A fitted model's guesses for real and hypothetical materials (not calculations):

We ran ML-r2SCAN+rVV10 on amorphous In16Ge7Te77 (at.%) (remark: a learned potential made the glass) and found that its elastic modulus (E) is 21.9 GPa. We ran ML-r2SCAN on Sr3Cd2Sb4 (C2/m) and found that its elastic shear modulus is 20.4 GPa. When a cubic ScNiBi(110)/hexagonal MoSe2(0001) junction is calculated with ML-r2SCAN+rVV10 with HSE06 band edges, the ΔEv (film relative to the substrate) is 1.06 eV. We ran ML-r2SCAN on Y14CuSi3Sn2Au9 (C2) and found that its elastic shear modulus is 34.2 GPa.